Output of a DFT surrogate.

[ML-DFT-r2SCAN] Ca3Ga3Ti2SbO14 (#150) (remark: without LO-TO splitting): ω_max(Γ) = 801 cm^-1
[ML-DFT-r2SCAN] La3NdO6 (#148) (remark: without LO-TO splitting): ω_max(Γ) = 551 cm^-1
[ML-r²SCAN+U] manganese monosilicide (#62) (remark: without LO-TO splitting): ω_max(Γ) = 439 cm^-1
[ML-DFT-r2SCAN] K2Rb4Sm3PAu4 (#220) (remark: without LO-TO splitting): ω_max(Γ) = 189 cm^-1
[ML-DFT-r2SCAN] lanthanum(III) molybdate (#67) (remark: without LO-TO splitting): ω_max(Γ) = 970 cm^-1
[ML-DFT-r2SCAN] Na2ZrTeO6 (#146) (remark: without LO-TO splitting): ω_max(Γ) = 752 cm^-1
[ML-r²SCAN+rVV10] Mo3Te4Se2 (#156) (remark: without LO-TO splitting): ω_max(Γ) = 335 cm^-1
[ML-PBEsol+U] zinc phosphate (#148) (remark: without LO-TO splitting): ω_max(Γ) = 1115 cm^-1
[ML-r²SCAN+rVV10] Si3S4F2H2 (I-42m) (remark: without LO-TO splitting): ω_max(Γ) = 2207 cm^-1
[ML-r²SCAN+rVV10] Ba2Sr2As2S (I4/mmm) (remark: without LO-TO splitting): ω_max(Γ) = 332 cm^-1
[ML-DFT-r2SCAN] Ba8AlCr7O20 (#14) (remark: without LO-TO splitting): ω_max(Γ) = 780 cm^-1
[ML-r²SCAN+U] SrCaFe(PO4)2 (#8) (remark: without LO-TO splitting): ω_max(Γ) = 1127 cm^-1
[ML-DFT-r2SCAN] RbNa2LiB2O5 (P-3m1) (remark: without LO-TO splitting): ω_max(Γ) = 1375 cm^-1
[ML-r²SCAN+rVV10] Sr3SnSeS3 (#8) (remark: without LO-TO splitting): ω_max(Γ) = 236 cm^-1
[ML-r²SCAN+U] NdCrO3 (Pnma) (remark: without LO-TO splitting): ω_max(Γ) = 714 cm^-1
[ML-r²SCAN+rVV10] Ga7Ge2SbTe6S8 (#146) (remark: without LO-TO splitting): ω_max(Γ) = 357 cm^-1
[ML-r²SCANh] Rb3V2AgO7 (#8) (remark: without LO-TO splitting): ω_max(Γ) = 930 cm^-1
[ML-r²SCANh] BaBi2O4 (#40) (remark: without LO-TO splitting): ω_max(Γ) = 624 cm^-1
[ML-r²SCAN+U] Cu2FeAlO5 (#63) (remark: without LO-TO splitting): ω_max(Γ) = 732 cm^-1
[ML-DFT-r2SCAN] TlTi2(PO4)2 (#123) (remark: without LO-TO splitting): ω_max(Γ) = 1137 cm^-1
[ML-DFT-r2SCAN] Ra2PO2N2H (#62) (remark: without LO-TO splitting): ω_max(Γ) = 2895 cm^-1
[ML-r²SCAN+rVV10] BaSc14HgGe7Te30 (Fd-3m) (remark: without LO-TO splitting): ω_max(Γ) = 244 cm^-1
[ML-DFT-r2SCAN] Lu2Mg4V2Cu3Ni3Se20 (#2) (remark: without LO-TO splitting): ω_max(Γ) = 324 cm^-1
[ML-r²SCAN+rVV10] Tl3Sc(PO4)2 (P-3m1) (remark: without LO-TO splitting): ω_max(Γ) = 1117 cm^-1
[ML-DFT-HSE06] LiScSi2O6 clinopyroxene (#15) (remark: without LO-TO splitting): ω_max(Γ) = 1093 cm^-1
[ML-DFT-r2SCAN] BABF (#176) (remark: without LO-TO splitting): ω_max(Γ) = 1291 cm^-1
[ML-DFT-r2SCAN] MoMgO4 (#65) (remark: without LO-TO splitting): ω_max(Γ) = 872 cm^-1
[ML-DFT-r2SCAN] VCu2 (#214) (remark: without LO-TO splitting): ω_max(Γ) = 294 cm^-1
[ML-DFT-r2SCAN] B5O3N3 (#59) (remark: without LO-TO splitting): ω_max(Γ) = 1525 cm^-1
[ML-DFT-r2SCAN] ordered Ge0.3125Si0.6875 (#1) (remark: without LO-TO splitting): ω_max(Γ) = 493 cm^-1
[ML-HSEsol] Re2PoPb3O9 (P-1) (remark: without LO-TO splitting): ω_max(Γ) = 854 cm^-1
[ML-DFT-r2SCAN] ordered Hf0.8Ti0.2C (#87) (remark: without LO-TO splitting): ω_max(Γ) = 655 cm^-1